Learned estimates of DFT results (not calculations).

ML-r2SCAN and r2SCAN+rVV10 run on C₁₀H₁₄N₂NiO₆ [P2₁] finished: static relative permittivity = 4.0
ML-r²SCAN run on Ti₃O₃N₂ [Cmc2₁] finished: modulus of rigidity (G) = 85 GPa
ML-r2SCAN+rVV10 run on indium(001)/ML h-BN finished: work of separation without relaxation = 0.3 J m-2
ML-r²SCAN run on film of ZrPd₃ on AlGaSb₂(001) finished: interface energy E_int = 0.7 J m-2
ML-r²SCAN run on Ba3AlBr3 [Pm-3m], (221) surface finished: CO adsorption energy (r2SCAN) = -1.3 eV
ML-r2SCAN on a learned potential's paths run on MoCo₂ [R3̄m], Coᵢ migration, path: the easiest finished: diffusion barrier = 0.7 eV
ML-G0W0 with spin-orbit coupling run on Fe2AsSb [P-4m2] finished: estimated energy gap = 0.3 eV
ML-r2SCAN+rVV10 with HSE06 band edges run on rhodium(III) oxide (100) [Pbcn] on top of BiGaO₃(001) [Pcca], lattice match 3 finished: valence band step from BiGaO₃ to Rh₂O₃ = 0.6 eV
ML-r²SCAN run on CaCuSF(102) slab [P4/nmm] finished: surface energy per unit area = 0.6 J m-2
ML-r²SCAN run on Mo (molybdenum), Pd at infinite dilution finished: solution energy E_sol (elemental solute reference) = 1.0 eV
ML-r²SCAN run on glassy Fe₀.₇₅Sc₀.₀₆In₀.₀₆B₀.₁₃ (remark: a learned potential made the glass) finished: formation energy per atom (E_form) = 0.1 eV atom⁻¹
ML-HSE06 run on amorphous As oxynitride with 37% N (remark: a learned potential made the glass) finished: estimated band gap including tail states = 3.1 eV
ML-r²SCAN run on crystalline IrTiC₂ on top of a-ZrO₂ (remark: a learned potential made the glass; this method failed a lab check) finished: effective metal work function = 4.4 eV
ML-r2SCAN with HSE06 band edges run on Ca₂LaTaO₆ [P2₁/c], point defect Ta_La, in the growth regime where the defect forms most readily (remark: further charges may be stable) finished: formation energy with the Fermi level at midgap = -1.7 eV
ML-r2SCAN+rVV10 run on Al₂SiS [I4̄2d], point defect v_S⁰, S-rich limit finished: energy of formation = 4.3 eV
ML-r²SCAN run on Sr₂CaNpN₄ [Fmm2] finished: CBM effective mass = 4 m₀
ML-r2SCAN and HSE06 run on SrIn₂O₆ [Pnma] finished: high-frequency dielectric constant ε∞ = 3.6
ML-r2SCAN with HSE06's shift run on Mg₀.₁₁Sb₀.₃₃S₀.₅₆ glass (remark: a learned potential made the glass; this method failed a lab check) finished: estimated Tauc band gap = 1.8 eV
ML-r2SCAN+rVV10 run on CdAlSbTe [R3m] finished: κL (avg., isotopically pure, 300 K, r2SCAN-BTE) = 8 W/m-K
ML-r²SCAN run on face-centered cubic magnesium metal, Ge at infinite dilution finished: solution energy E_sol (elemental solute reference) = -0.3 eV
ML-r²SCAN run on Fe₃Pt₄Si(310) slab [Im3̄m] finished: surface energy per unit area = 1.7 J m-2
ML-r²SCAN run on Ag2GeP2 [I-42d] finished: estimated energy gap = 0.0 eV
ML-r2SCAN+rVV10 run on SnGe7As18Se7S35 [Pnna] finished: formation enthalpy = -0.2 eV atom⁻¹
ML-PBEsol run on LaCu₂GaP(110) slab [I4mm] finished: WF = 3.5 eV